Surrogate-model predictions

{"compound": "SiC", "space_group": "P63mc", "system": "mobile interstitial As with charge +3, 4H", "method": "ML-HSE06", "long-range migration barrier [eV]": 2.49}
{"compound": "Si", "space_group": "Fd-3m", "system": "As hopping via vacancies, diamond-cubic, on Si's site, paired with a vacancy of Si, charge -2", "method": "ML-estimated r2SCAN", "migration enthalpy [eV]": 1.13}